Estimates for ideal, clean interfaces

{"formula": "P6/mmm TaB2(0001) on Pnma Sr2Ge(100)", "xc": "estimated r2SCAN+rVV10", "remark": "this method failed a lab check: work of separation", "interface separation energy [J/m²]": 1.67}
{"formula": "Hf2Te(001) covered by LaPd3(100)", "xc": "estimated r2SCAN+rVV10", "interface separation energy [J/m²]": 2.27}